Estimates, from a fitted model

ML-estimated band gap [eV]
AgScSe2, 1.35
BaGdF5, 8.77
CuHgAs0.9Sb0.1S3 (Cc), 1.58
Al0.7Ga2.3Fe, 0.33
Dy4Ti(TeO)4, 0.15
CoFe2B2O7, 1.92
GdTlV4Cd2O14, 2.64
KNbSO6, 3.64
LiZn2BBr2O3, 6.00
BaBi4Se7, 0.50
Tl0.96Cs0.04Cr5Se8, 0.65
Ca2AgI2O2, 2.57
RbVTeO5, 2.71
Sm0.99Gd0.01BSb2O8, 3.48
Na0.73Cu0.27In5S8, 1.91
SrMgSnS4, 2.64
Cs2KInRu2Br12, 1.57
Pr2Hf0.6Ru1.4O7, 0.48
TbGa2AgS5, 2.36
F3Fe0.95Ga0.05, 4.05
BiGeSe3, 0.66
Tm(RbAs)3, 0.67
CrAg0.99Cu0.01Se2, 0.51
Fe0.9Au0.1I3, 1.98
InHg3Sb2Br3, 1.70
InP0.84Sb0.16 (F-43m), 0.97
CoPSe3, 1.41
Bi0.02Sb0.98I3 (R-3), 2.08
Hg0.9Zn0.1Te, 0.15
La4AlSbS9, 2.30
SbSCl (Pnma), 2.29
Ba0.9Eu0.1S3Cu4, 1.52